Surrogate-model predictions

{"compound": "diamond cubic Si", "system": "P_Si-Cr_i complex", "method": "estimated HSE06", "pair binding energy (P_Si(+1) + Cr_i(0) → P_Si–Cr_i(+1)) [eV]": 0.13}
{"compound": "4H-SiC", "space_group": "P63mc", "system": "nearest-neighbour configuration of the Ti-on-C substitution and Ag on the C sublattice", "method": "ML-estimated HSE06", "binding energy, neutral complex from neutral partners [eV]": 1.11}
{"compound": "alpha-Al2O3", "space_group": "R-3c", "system": "interstitial Li and a single Fe atom replacing Al on neighbouring sites", "method": "ML-predicted HSE06", "binding energy (attraction positive) for Fe_Al(-1) + Li_i(-1) → Fe_Al–Li_i(-2) [eV]": 1.44}
{"compound": "wurtzite GaN", "space_group": "P63mc", "system": "Cl substituting for N and one As atom in place of a host N atom on neighbouring sites", "method": "ML-HSE06", "binding energy (positive if they attract) (As_N(0) + Cl_N(0) → As_N–Cl_N(0)) [eV]": 0.15}
{"compound": "wurtzite AlN", "space_group": "P63mc", "system": "nearest-neighbour pair of substitutional K on the Al site and S on the N sublattice", "method": "ML-HSE06", "binding energy at E_F = the conduction band's bottom [eV]": 1.05}
{"compound": "germanium", "system": "extra, interstitial Cl atom beside substitutional Br on the Ge sublattice", "method": "estimated HSE06", "binding energy at E_F = mid-gap [eV]": 1.11}
{"compound": "monoclinic ZrO2", "space_group": "P21/c", "system": "nearest-neighbour configuration of a single Zr vacancy and the C_Zr substitutional defect", "method": "surrogate HSE06", "binding energy (positive if they attract) (C_Zr(0) + v_Zr(-2) → C_Zr–v_Zr(-2)) [eV]": 1.46}
{"compound": "beta-Si3N4", "system": "extra H atom between lattice sites immediately neighbouring the Na_Si substitutional defect", "method": "ML-estimated HSE06", "association energy for Na_Si(0) + H_i(+1) → Na_Si–H_i(+1) [eV]": 1.37}
{"compound": "fluorite CaF2", "system": "first-neighbour pair formed by one Sr atom in place of a host Ca atom and one F atom in an interstitial position", "method": "ML-predicted HSE06", "pair binding energy at total charge +1 [eV]": 0.58}
{"compound": "polar orthorhombic HfO2", "system": "nearest-neighbour configuration of the Sc_Hf substitutional defect and the Ta_Hf substitutional defect", "method": "ML-estimated HSE06", "reaction energy gain for Sc_Hf(-1) + Ta_Hf(-5) → Sc_Hf–Ta_Hf(-6) [eV]": -0.54}
{"compound": "HfZrO4", "space_group": "Pc", "system": "single P atom replacing Hf next to Sr on the Zr sublattice, an ordered alloy", "method": "estimated HSE06", "equilibrium binding energy at mid-gap [eV]": 1.09}
{"compound": "beta-Ga2O3", "space_group": "C2/m", "system": "single As atom replacing O as a nearest neighbour of substitutional Al on the Ga site", "method": "ML-predicted HSE06", "fixed-charge binding energy (q = +1) [eV]": -0.07}
{"compound": "zinc-blende ZnS", "system": "Be_Zn-V_S pair", "method": "ML-estimated HSE06", "binding energy with pair and constituents neutral [eV]": 0.18}
{"compound": "cubic GaAs", "system": "nearest-neighbour pair of the W_Ga substitutional defect and Al on the Ga sublattice", "method": "surrogate HSE06", "stabilization energy of the pair in Al_Ga(0) + W_Ga(-1) → Al_Ga–W_Ga(-1) [eV]": 0.03}